# A fitted model's guesses for real and hypothetical materials

Calculations on Pt5Ga3 deposited on beryllium telluride (001) with ML-r²SCAN yield an interfacial energy γ of 0.70 J/m^2.

Calculations on PtBi on SiGe(001) with ML-r²SCAN yield an interfacial energy γ of 0.07 J/m^2.

Calculations on vanadium nitride deposited on InGaAs2(001) with ML-r²SCAN yield an interfacial energy γ of 0.87 J/m^2.

With ML-r²SCAN, we obtain for Er on AlSb(110) an interfacial energy γ of -1.59 J/m^2.